Learned estimates of DFT results for real and hypothetical materials

At the ML-r²SCAN level, BaSc<sub>2</sub>Al<sub>4</sub>S<sub>6</sub>O<sub>4</sub> (P-1, #2) shows a cohesive energy of the solid of 5.55 eV atom⁻¹.
At the ML-r2SCAN+rVV10 level, Lu<sub>2</sub>SbO (I-42d, #122) shows a cohesive energy of the solid of 5.85 eV atom⁻¹.
According to ML-r²SCAN, Co3Ni7Ag7Au3 (R-3m) has a cohesive energy of the solid of 3.73 eV atom⁻¹.
According to ML-r²SCAN, BaWTeO<sub>5</sub>F<sub>2</sub> (P2<sub>1</sub>/c, #14) has a cohesive energy of the solid of 5.34 eV atom⁻¹.
At the ML-r²SCAN level, Zr2U2Al4Co7 (I4/mmm) shows a cohesive energy of the solid of 5.04 eV atom⁻¹.
At the ML-r²SCAN level, BePtO<sub>3</sub> (I4/mmm, #139) shows a cohesive energy of the solid of 4.93 eV atom⁻¹.
According to ML-r²SCAN, Mg<sub>13</sub>SnO<sub>12</sub> (P4/nmm, #129) has a cohesive energy of the solid of 5.01 eV atom⁻¹.
According to ML-r2SCAN+rVV10, MnSnP<sub>2</sub>S<sub>6</sub> (R3, #146) has a cohesive energy of the solid of 3.72 eV atom⁻¹.
According to ML-r2SCAN+rVV10, RbCs<sub>2</sub>AlP<sub>2</sub> (Cm, #8) has a cohesive energy of the solid of 2.84 eV atom⁻¹.
According to ML-r²SCAN, Y<sub>2</sub>Cu<sub>2</sub>B (Cmmm, #65) has a cohesive energy of the solid of 4.67 eV atom⁻¹.
According to ML-r²SCAN, Sr<sub>2</sub>Ca<sub>6</sub>Ag (Fm-3m, #225) has a cohesive energy of the solid of 2.13 eV atom⁻¹.
At the ML-r2SCAN+rVV10 level, BaAu2BiSn (P21/m) shows a cohesive energy of the solid of 3.84 eV atom⁻¹.
At the ML-r2SCAN+rVV10 level, RbZnF<sub>3</sub> (rubidium trifluorozincate) (R3c, #161) shows a cohesive energy of the solid of 3.87 eV atom⁻¹.
According to ML-r²SCAN, ZnMnSn5P3 (Imm2) has a cohesive energy of the solid of 3.20 eV atom⁻¹.
At the ML-r²SCAN level, Ba<sub>2</sub>Li<sub>2</sub>Ge<sub>3</sub> (C2/m, #12) shows a cohesive energy of the solid of 3.22 eV atom⁻¹.
At the ML-r²SCAN level, Ca<sub>3</sub>Nb<sub>4</sub>Al<sub>13</sub> (Pm-3n, #223) shows a cohesive energy of the solid of 4.30 eV atom⁻¹.
At the ML-r²SCAN level, Zr<sub>2</sub>Ti<sub>8</sub>C<sub>10</sub>N (C2/m, #12) shows a cohesive energy of the solid of 7.16 eV atom⁻¹.
At the ML-r²SCAN level, Sr<sub>2</sub>CoGaC (P4/mmm, #123) shows a cohesive energy of the solid of 3.86 eV atom⁻¹.
According to ML-r²SCAN, Y<sub>2</sub>Sn<sub>3</sub>As<sub>5</sub> (I4mm, #107) has a cohesive energy of the solid of 3.85 eV atom⁻¹.
At the ML-r²SCAN level, MgTaNbO6 (P-31c) shows a cohesive energy of the solid of 6.65 eV atom⁻¹.
According to ML-r²SCAN, Rh<sub>5</sub>CuAl<sub>6</sub> (Immm, #71) has a cohesive energy of the solid of 5.38 eV atom⁻¹.
At the ML-r²SCAN level, Mg3Ba2C4 (R-3m) shows a cohesive energy of the solid of 4.50 eV atom⁻¹.
According to ML-r²SCAN, La<sub>2</sub>Ta<sub>14</sub>Ag<sub>4</sub>SnW (P6<sub>3</sub>mc, #186) has a cohesive energy of the solid of 6.41 eV atom⁻¹.
At the ML-r²SCAN level, AgKBa<sub>5</sub>Nb<sub>8</sub>O<sub>26</sub> (P2/m, #10) shows a cohesive energy of the solid of 6.38 eV atom⁻¹.
According to ML-r²SCAN, Y<sub>9</sub>ScGa<sub>31</sub>Pd<sub>11</sub> (I4/mmm, #139) has a cohesive energy of the solid of 4.10 eV atom⁻¹.
At the ML-r²SCAN level, Sc<sub>2</sub>ZrO<sub>5</sub> (Cmc2<sub>1</sub>, #36) shows a cohesive energy of the solid of 7.31 eV atom⁻¹.
According to ML-r²SCAN, TiF (titanium(I) fluoride) (Pnma, #62) has a cohesive energy of the solid of 5.17 eV atom⁻¹.
According to ML-r2SCAN+rVV10, KSb<sub>2</sub>Se<sub>4</sub> (P-1, #2) has a cohesive energy of the solid of 3.07 eV atom⁻¹.
According to ML-r²SCAN, Pd<sub>2</sub>Ge<sub>2</sub>Sb (P6<sub>3</sub>/mmc, #194) has a cohesive energy of the solid of 3.96 eV atom⁻¹.
At the ML-r²SCAN level, Pd<sub>2</sub>O<sub>2</sub>Se (P-62m, #189) shows a cohesive energy of the solid of 3.71 eV atom⁻¹.
At the ML-r²SCAN level, Ti<sub>2</sub>Si<sub>4</sub>Ni<sub>25</sub>Ir<sub>3</sub> (Pmmn, #59) shows a cohesive energy of the solid of 5.20 eV atom⁻¹.
According to ML-r2SCAN+rVV10, Mg(OH)Cl (P63mc) has a cohesive energy of the solid of 4.10 eV atom⁻¹.